At the ML-r²SCAN level, the (110) surface of ZnAl2SiF4 (Pmn21) shows a γ$_{surf}$ of 0.23 J/m². According to ML-r2SCAN+rVV10, glassy Hf$_{0.98}$In$_{0.02}$O$_{1.99}$ (remark: a learned potential made the glass) has a density of 9.50 g/cm^3. At the ML-r²SCAN level, F in the Cu matrix (T = 450 K) shows a Gibbs free energy of grain boundary segregation of -0.99 eV. At the ML-r2SCAN+rVV10 with HSE06 band edges level, Pa-3 SrN2O6(110) on Pnma CsPbBr3(010) shows a valence band offset of SrN$_2$O$_6$ with respect to CsPbBr$_3$ of -3.50 eV.